Machine-learning estimates for known or invented materials (not simulated directly).

ML-r2SCAN, without spin-orbit coupling, over all directions run on LiAlSe₂ (lithium aluminum selenide) [I4̄2d] finished: CBM effective mass = 0.38 m₀